# Estimates from a network trained on simulations for materials that may not exist

formula, theory, shortest interatomic distance across the interface [Å]
F-43m AlP(110) on F-43m ZnTe(100), ML-r2SCAN+rVV10, 2.33
R3m Ga₃PO₇(112̄0) deposited on R3̄m AgScO₂(011̄2), ML-r2SCAN+rVV10, 1.85
P6/mmm LaCu2(0001) on Fd-3m Ge(100), ML-r2SCAN+rVV10, 2.42
R3̄ CrBr₃(0001) deposited on F4̄3m ScPdSb(110), ML-r2SCAN+rVV10, 2.81